Machine-learning estimates, not calculations

| crystal | symmetry | system | functional | result |
|---|---|---|---|---|
| BAs | F-43m | Ba migration by the vacancy mechanism, zinc-blende, on B's site, paired with a vacancy of B, charge -4 | ML-HSE06 | kinetic barrier to long-range diffusion 4.06 eV |
| Ga2O3 | C2/m | interstitial Co atoms in charge state 0, β-phase | estimated r2SCAN | migration barrier 0.07 eV |
| GeO2 | - | mobile interstitial W carrying total charge +3, α-quartz | ML-r2SCAN | migration barrier 1.47 eV |
| HfO2 | Pca21 | substitutional Ni on the Hf sublattice diffusing with a Hf vacancy with charge -2, polar orthorhombic | estimated r2SCAN | long-range migration barrier 2.84 eV |